These notes report only estimates from a machine-learned model of what the named methods would give, not calculations or measurements. Some random noise has been added.

As for N occupying one Mo site immediately neighbouring C on the Te sublattice in ML MoTe2, the complex binding energy (sum of the two neutral formation energies minus that of the neutral pair) with estimated HSE comes out at about 1.5 eV.
The entry for Au(111)/BaWO4(001) (scheelite type) with F at an areal density of 11.6 nm^-2 between film and substrate (remark: not checked against measurements) records the estimated r²SCAN film-substrate work of separation (including relaxation, with the impurity remaining on the surface where it is more stable) as 0.4 J/m2.
The bulk-to-interface segregation energy that estimated r²SCAN assigns to interstitial Au located at the Si(111)/Zr2Si boundary (remark: an idealized interface) is -2.2 eV.
The estimated r²SCAN result for the relaxed separation work (lower of the values for leaving the impurity on the film or on the substrate) of an overlayer of NiAl(110) on TiB(101) (FeB type) with C at a dose of 2.9e14 cm^-2 at the buried interface (remark: not checked against measurements) is about 2.4 J/m2.
In the case of a single Sn2Mg2V defect in silicon-I (remark: all defects neutral), the overall binding energy from estimated HSE is 5.4 eV.
We consider Na_Hf-Br_O in o-HfO2 (No. 29), for which the estimated HSE binding energy E_b for neutral pair from neutral constituents (energy released on pairing) is 6.5 eV.
When a cluster of three S substituted next to a vacancy in Si with an extra N atom between lattice sites attached is treated with estimated HSE, the incremental binding energy (separate cluster and interstitial minus the combined complex, all neutral) is 1.3 eV.
The value we adopt for the estimated r²SCAN+rVV10 relaxed separation work of the Fe(110)/NiGe(011) (MnP type) stack with 3.7 atoms of F per square nanometre between the layers (remark: this method has passed no lab check, and failed one on pairs that react) is about 2.1 J/m2.
Within estimated r²SCAN, the interfacial segregation energy for an interstitial Sc atom at the interface that Si(001) forms with Ni5Ga3 (relaxed from COD 1523251) (remark: an idealized interface) comes to -2.36 eV.
Entry for a pair made of a vanadium-on-Zn substitution and a Nb-on-Zn substitution in cubic zinc sulfide: estimated HSE binding energy (positive if they attract) (between neutral defects) = 1.87 eV.
Using estimated r²SCAN, we find that the impurity-modified work of separation for a layer of RuAl(110) on a substrate of NbB(111) (CrB type) with 11.3 B atoms per square nanometre sandwiched between them (remark: not checked against measurements) is 3.78 J/m2.
With the estimated HSE functional, the total association energy (energy released when the vacancy and all dopants come together, all species neutral) for a vacancy decorated with one Bi and three Te on adjacent substitutional sites in Ge (germanium) works out to 8.5 eV.
The value we adopt for the estimated r²SCAN+rVV10 work of separation (relaxed, with the impurity staying on whichever surface gives the lower energy) of the Pt(001)/GaPO4(01-12) (berlinite type) interface with 0.41 ML of S (remark: this method failed a lab check: a work of adhesion's change between two substrates) is about 0.5 J/m2.
The estimated HSE result for the E_bind (positive means attraction) for neutral defects of the F_{i}–F_{i} center in zincblende Si0.5Ge0.5 (compositionally ordered alloy) is about 0.91 eV.
The estimated r²SCAN prediction for the segregation energy (minimum dopant energy over interface sites minus its energy within the semiconductor) of the Sn_Ge substitutional defect in the interfacial region of Nb3Ge/Ge(111) (remark: an idealized interface) is -0.1 eV.
